Surrogate-model predictions

Calculations on In on Si's site next to La on Si's site in 3C-SiC (F-43m) with ML-estimated HSE06 yield a pairing energy (> 0 is attractive) for In_Si^-1 + La_Si^-1 → (In_Si–La_Si)^-2 of -0.44 eV.

Calculations on a complex of antisite phosphorus on the indium sublattice and an antimony dopant on an indium site in zinc-blende indium monophosphide with ML-predicted HSE06 yield a pairing energy (> 0 is attractive) for EF = Ev + Eg/2 of -0.18 eV.

With ML-predicted HSE06, we obtain for a complex of an indium dopant on a zinc site and interstitial carbon in sphalerite zinc telluride a pairing energy (> 0 is attractive) for n-type limit, EF = Ec of 1.01 eV.

With ML-estimated HSE06, we obtain for Ca on Al's site next to Fe on Al's site in α-Al2O3 (R-3c) (remark: shallow levels aren't counted) a (+1/0) donor level above the valence band of 0.97 eV.